Estimates, from a fitted model

Columns: ML-estimated band gap E_g [electron volts]; ML-estimated Debye temperature [K]
Al$_{0.33}$Lu$_{0.67}$N = 3.07 456
Sm0.21Y0.79OI = 4.22 216
Ag$_{9}$BaAs$_{9}$S$_{19}$ = 2.06 190
Mg$_{1.07}$Ga$_{1.7848}$Al$_{0.1552}$O$_{4}$ = 5.57 625
LiDySe1.2Te0.8 = 2.02 221
BN0.99As0.01 = 5.72 1648
Sr$_{0.15}$Eu$_{0.85}$Te = 1.98 184
Ba$_{4}$HRu$_{3}$O$_{12}$ = 0.85 314
Bi$_{2}$Te$_{0.9}$S$_{2.1}$ = 0.36 183
H$_{2}$Pb(IO$_{3}$)$_{6}$ = 3.34 209
hexagonal Hg$_{0.24}$Cd$_{2.76}$AsS$_{4}$Cl (P6$_{3}$mc, hexagonal) = 2.58 206
Cu$_{0.59}$Ga$_{0.575}$Ge$_{0.42}$S$_{1.7}$O$_{0.3}$ = 2.45 325
CdC3O6 = 4.66 332
Se$_{2}$Sb = 1.16 172
CsPbBr2.67Cl0.33 = 2.40 123
Al$_{0.31}$Ga$_{0.69}$N = 4.06 690
PZn$_{2}$BiO$_{6}$ = 3.31 356
VLi(BrO4)2 = 2.71 295
In$_{3}$SbTe$_{3}$ = 0.64 165
YVS$_{2}$O$_{8}$ = 2.78 418
BiOCl$_{0.11}$Br$_{0.89}$ = 2.75 170
Sm(AgS)3 = 1.77 205
Mg$_{0.08}$Zn$_{0.92}$O = 3.42 432
EuCu$_{2}$SnSe$_{3.68}$O$_{0.32}$ = 1.54 203